Surrogate-model predictions

Calculations on Mo at a Ga site beside Ca replacing a Ga atom in β-Ga2O3 (C2/m) with ML-HSE06 yield a complex binding energy with E_F at the host's own trapped hole's level of 0.57 eV.